(001)-oriented Ca4SiZn3 surface (space group Pmm2) by ML-r²SCAN → surface energy γ 0.51 J m-2